Approximate values from a learned model (not first-principles results):

crystal, functional, remark, result
"AgNbO3/K0.5Na0.5Ta0.75Nb0.25O3 heterostructure, pseudomorphic on PrScO3(001)", an ML model of a dielectric-dependent hybrid + spin-orbit coupling, this method failed a lab check, barrier height for holes going from AgNbO3 to K0.5Na0.5Ta0.75Nb0.25O3 0.73 eV
SrHfO3/PbTi0.25Ge0.75O3 on SrTiO3(001), an ML model of a dielectric-dependent hybrid + spin-orbit coupling, this method failed a lab check, barrier height for holes going from SrHfO3 to PbTi0.25Ge0.75O3 -1.30 eV
"AgNbO3/SrZrO3 heterostructure, pseudomorphic on KSbO3(001)", an ML model of a dielectric-dependent hybrid + spin-orbit coupling, this method failed a lab check, barrier height for holes going from AgNbO3 to SrZrO3 1.25 eV
β-Ga2O3/β-AlGaO3 on β-Al1.5Ga0.5O3(−201), an ML model of a dielectric-dependent hybrid + spin-orbit coupling, this method failed a lab check, barrier height for holes going from β-Ga2O3 to β-AlGaO3 0.22 eV
La0.5Y0.5ScO3/PbSn0.5Ti0.5O3 on LaInO3(001), an ML model of a dielectric-dependent hybrid + spin-orbit coupling, this method failed a lab check, barrier height for holes going from La0.5Y0.5ScO3 to PbSn0.5Ti0.5O3 -0.78 eV
"β-Ga0.75Al1.25O3/β-Al0.75In0.5Ga0.75O3 heterostructure, pseudomorphic on β-AlGaO3(−201)", an ML model of a dielectric-dependent hybrid + spin-orbit coupling, this method failed a lab check, barrier height for holes going from β-Al1.25Ga0.75O3 to β-Al0.75In0.5Ga0.75O3 -0.68 eV
"Ag0.5K0.5TaO3/YScO3 heterostructure, pseudomorphic on LaScO3(001)", an ML model of a dielectric-dependent hybrid + spin-orbit coupling, this method failed a lab check, barrier height for holes going from K0.5Ag0.5TaO3 to YScO3 0.24 eV
"Pb0.5Ba0.5SnO3/Na0.5K0.5SbO3 heterostructure, pseudomorphic on K0.5Na0.5Ta0.5Nb0.5O3(001)", an ML model of a dielectric-dependent hybrid + spin-orbit coupling, this method failed a lab check, barrier height for holes going from Ba0.5Pb0.5SnO3 to K0.5Na0.5SbO3 0.78 eV
BaSnO3/AgNbS3 on KTaO3(001), an ML model of a dielectric-dependent hybrid + spin-orbit coupling, this method failed a lab check, barrier height for holes going from BaSnO3 to AgNbS3 -1.00 eV
β-Al1.25In0.5Ga0.25O3/β-Al0.75Ga1.25O3 on β-In0.25Ga1.75O3(001), an ML model of a dielectric-dependent hybrid + spin-orbit coupling, this method failed a lab check, barrier height for holes going from β-Al1.25In0.5Ga0.25O3 to β-Al0.75Ga1.25O3 -0.13 eV
β-In0.25Ga1.75O3/β-AlGaO3 on β-Al0.5Ga1.5O3(001), an ML model of a dielectric-dependent hybrid + spin-orbit coupling, this method failed a lab check, barrier height for holes going from β-In0.25Ga1.75O3 to β-AlGaO3 0.15 eV
"SrSnO3/LaSc0.75Ga0.25O3 heterostructure, pseudomorphic on KNbO3(001)", an ML model of a dielectric-dependent hybrid + spin-orbit coupling, this method failed a lab check, barrier height for holes going from SrSnO3 to LaGa0.25Sc0.75O3 -0.75 eV
"β-Al1.25In0.25Ga0.5O3/β-Al1.5In0.25Ga0.25O3 heterostructure, pseudomorphic on β-Al1.25In0.25Ga0.5O3(010)", an ML model of a dielectric-dependent hybrid + spin-orbit coupling, this method failed a lab check, barrier height for holes going from β-Al1.25In0.25Ga0.5O3 to β-Al1.5In0.25Ga0.25O3 0.06 eV
"β-In0.25Al0.75GaO3/β-AlGaO3 heterostructure, pseudomorphic on β-Al0.75In0.5Ga0.75O3(−201)", an ML model of a dielectric-dependent hybrid + spin-orbit coupling, this method failed a lab check, barrier height for holes going from β-Al0.75In0.25GaO3 to β-AlGaO3 0.19 eV
"La0.5Bi0.5Al0.75Sc0.25O3/NaSbO3 heterostructure, pseudomorphic on LaAl0.5Ga0.5O3(001)", an ML model of a dielectric-dependent hybrid + spin-orbit coupling, this method failed a lab check, barrier height for holes going from La0.5Bi0.5Al0.75Sc0.25O3 to NaSbO3 1.37 eV
"BaTi0.5Sn0.5O3/La0.5Bi0.5Lu0.5Y0.5O3 heterostructure, pseudomorphic on BaZr0.75Sn0.25O3(001)", an ML model of a dielectric-dependent hybrid + spin-orbit coupling, this method failed a lab check, barrier height for holes going from BaSn0.5Ti0.5O3 to La0.5Bi0.5Lu0.5Y0.5O3 -0.88 eV
"β-In0.5Al0.5GaO3/β-Ga1.75Al0.25O3 heterostructure, pseudomorphic on β-Al0.5Ga1.5O3(010)", an ML model of a dielectric-dependent hybrid + spin-orbit coupling, this method failed a lab check, barrier height for holes going from β-Al0.5In0.5GaO3 to β-Al0.25Ga1.75O3 0.23 eV
"KTaO3/LaIn0.25Al0.75O3 heterostructure, pseudomorphic on SrTiO3(001)", an ML model of a dielectric-dependent hybrid + spin-orbit coupling, this method failed a lab check, barrier height for holes going from KTaO3 to LaAl0.75In0.25O3 -0.14 eV
"β-Al1.25In0.5Ga0.25O3/β-Al0.5In0.25Ga1.25O3 heterostructure, pseudomorphic on β-In0.5Ga1.5O3(001)", an ML model of a dielectric-dependent hybrid + spin-orbit coupling, this method failed a lab check, barrier height for holes going from β-Al1.25In0.5Ga0.25O3 to β-Al0.5In0.25Ga1.25O3 -0.27 eV
"LaSc0.75Ga0.25O3/SrSnO3 heterostructure, pseudomorphic on PbSnO3(001)", an ML model of a dielectric-dependent hybrid + spin-orbit coupling, this method failed a lab check, barrier height for holes going from LaGa0.25Sc0.75O3 to SrSnO3 0.60 eV
"KNb0.5Ta0.5O3/BaSn0.5Zr0.5O3 heterostructure, pseudomorphic on SrZrO3(001)", an ML model of a dielectric-dependent hybrid + spin-orbit coupling, this method failed a lab check, barrier height for holes going from KTa0.5Nb0.5O3 to BaZr0.5Sn0.5O3 0.63 eV
"SrHfO3/CaHfO3 heterostructure, pseudomorphic on LaScO3(001)", an ML model of a dielectric-dependent hybrid + spin-orbit coupling, this method failed a lab check, barrier height for holes going from SrHfO3 to CaHfO3 -0.10 eV
"Pb0.5Ca0.5ZrO3/PbZrO3 heterostructure, pseudomorphic on AgTaO3(001)", an ML model of a dielectric-dependent hybrid + spin-orbit coupling, this method failed a lab check, barrier height for holes going from Ca0.5Pb0.5ZrO3 to PbZrO3 0.29 eV
"β-Al1.25In0.5Ga0.25O3/β-Ga1.25Al0.75O3 heterostructure, pseudomorphic on β-Al1.5Ga0.5O3(010)", an ML model of a dielectric-dependent hybrid + spin-orbit coupling, this method failed a lab check, barrier height for holes going from β-Al1.25In0.5Ga0.25O3 to β-Al0.75Ga1.25O3 -0.08 eV
"β-Ga0.75Al1.25O3/β-Ga1.5In0.5O3 heterostructure, pseudomorphic on β-In0.25Ga1.75O3(−201)", an ML model of a dielectric-dependent hybrid + spin-orbit coupling, this method failed a lab check, barrier height for holes going from β-Al1.25Ga0.75O3 to β-In0.5Ga1.5O3 -0.44 eV
K0.5Ag0.5TaO3/AgNb0.25Sb0.75O3 on KTaO3(001), an ML model of a dielectric-dependent hybrid + spin-orbit coupling, this method failed a lab check, barrier height for holes going from K0.5Ag0.5TaO3 to AgNb0.25Sb0.75O3 -0.39 eV
"CaHfO3/Ca0.5Ba0.5SnO3 heterostructure, pseudomorphic on SrZrO3(001)", an ML model of a dielectric-dependent hybrid + spin-orbit coupling, this method failed a lab check, barrier height for holes going from CaHfO3 to Ba0.5Ca0.5SnO3 0.27 eV
CaSnO3/NaTaO3 on SrTiO3(001), an ML model of a dielectric-dependent hybrid + spin-orbit coupling, this method failed a lab check, barrier height for holes going from CaSnO3 to NaTaO3 -0.39 eV
"KNbO3/BaSnO3 heterostructure, pseudomorphic on KTa0.5Nb0.5O3(001)", an ML model of a dielectric-dependent hybrid + spin-orbit coupling, this method failed a lab check, barrier height for holes going from KNbO3 to BaSnO3 0.54 eV
"Ba0.5Sr0.5Hf0.25Zr0.75O3/SrZrO3 heterostructure, pseudomorphic on KTa0.25Nb0.75O3(001)", an ML model of a dielectric-dependent hybrid + spin-orbit coupling, this method failed a lab check, barrier height for holes going from Ba0.5Sr0.5Hf0.25Zr0.75O3 to SrZrO3 0.05 eV
CaSnO3/NaSbO3 on KNb0.75Sb0.25O3(001), an ML model of a dielectric-dependent hybrid + spin-orbit coupling, this method failed a lab check, barrier height for holes going from CaSnO3 to NaSbO3 -0.12 eV
SrHf0.5Ge0.5O3/LaAl0.5Sc0.5O3 on LaAlO3(001), an ML model of a dielectric-dependent hybrid + spin-orbit coupling, this method failed a lab check, barrier height for holes going from SrHf0.5Ge0.5O3 to LaAl0.5Sc0.5O3 -0.51 eV